Machine-learning estimates for possibly hypothetical materials:

Mg<sub>3</sub>Zr<sub>2</sub>O<sub>7</sub> (space group Cmcm, No. 63), T = 300 K / ML-r2SCAN meta-GGA / isotopically pure κ<sub>ph</sub> 4.1 W m⁻¹ K⁻¹
amorphous SiO<sub>2</sub>/HfO<sub>2</sub> gate stack with 75% Nb–25% Zr oxide dipole layer / ML-r2SCAN meta-GGA (remark: a learned potential made the glass; this method failed a lab check; the HfO2 is largely crystalline) / threshold voltage shift -0.163 V